Machine-learning estimates for real and hypothetical materials (not simulated directly)

ML-r²SCAN with hybrid band edges run on a-Hf₂Tb₂O₇/GaN (remark: a learned potential made the glass; this method failed a lab check; 4f levels left out) finished: conduction band discontinuity ΔEc (positive if higher in Hf₂Tb₂O₇) = 1.68 eV
ML-r²SCAN+rVV10 run on Tl(0001) on ZrN(110) (remark: this method failed a lab check) finished: interfacial work of separation = 1.67 J/m2
ML-r2SCAN run on (011̄1)-oriented CaPt₆Bi₂ surface (P3m1, No. 156) finished: surface energy σ = 1.00 J/m2
ML-r2SCAN run on Zn₂WO₅ (Im3̄m, No. 229) finished: total (electronic + ionic) dielectric constant = 41.7
ML-r2SCAN run on BiZn₂SbO₆ (R3, No. 146) finished: total (electronic + ionic) dielectric constant = 27.2
ML-r2SCAN run on HfNiCu₂ (P4/mmm, No. 123) finished: bulk modulus B0 = 164 GPa
ML-r2SCAN run on (001)-oriented CaTa₂Rh₃ surface (P4/mmm, No. 123) finished: surface energy σ = 1.00 J/m2
ML-r²SCAN+rVV10 run on Sc₄O₄S₃ (Amm2, No. 38) finished: estimated E_gap = 1.74 eV
ML-r²SCAN+rVV10 with HSE06 band edges run on ZnIn2S4 (I-4), N on S's site, in the growth that favours it most (remark: further charges may be stable) finished: defect formation energy at mid-gap = 3.02 eV
ML-r2SCAN run on Ag₃Y on an a-HfO₂ substrate (remark: a learned potential made the glass; this method failed a lab check) finished: WF_eff = 3.48 eV
ML-r2SCAN run on NiFe on amorphous HfO2 (remark: a learned potential made the glass; this method failed a lab check) finished: WF_eff = 4.24 eV
ML-r2SCAN run on Li₂CdCl₄ (Pbam, No. 55) finished: total (electronic + ionic) dielectric constant = 12.0